All results below come from a machine-learned surrogate that estimates what the named method would give; none is a calculation or measurement. Some random noise has been added.

Surrogate r2SCAN relaxed separation work (lower of the values for leaving the impurity on the film or on the substrate) for antimony(0001)/S-terminated Ti<sub>2</sub>SC(0001) with H at a coverage of 1.43 ML between film and substrate (remark: not checked against measurements): 0.0 J/m2.
Within surrogate r²SCAN+rVV10, the relaxed film-substrate work of separation for an interface holding a sheet density of 7.4e14 C atoms per cm² between sodium(110) and barium oxide (001) (remark: this method failed a lab check: a work of adhesion's change between two substrates) comes to about 0.52 J/m2.
Result for bismuth oxide (010) coated with iridium(001), with F at 9.9 atoms per nm² at the boundary (remark: not checked against measurements), surrogate r2SCAN level, relaxed separation work: about 0.6 J/m2.
Note on the interface between iridium(111) and corundum-type alumina(01-12) containing F at an areal density of 4.1 nm^-2 (remark: not checked against measurements): relaxed adhesion energy (work per area to split the interface, minimized over which surface keeps the impurity) with surrogate r2SCAN is 0.9 J/m2.
